Machine-learning estimates, not calculations

α-Al2O3 in R-3c, Cl on O's site next to Re on Al's site by ML-predicted HSE06 (remark: shallow levels aren't counted) -> (-/2-) defect level above the top of the valence band 7.77 eV
HfZrO4 in Pc, Cd on Zr's site next to Sr on Hf's site, an ordered alloy by ML-HSE06 (remark: shallow levels aren't counted) -> acceptor ionization energy (0/-) 1.07 eV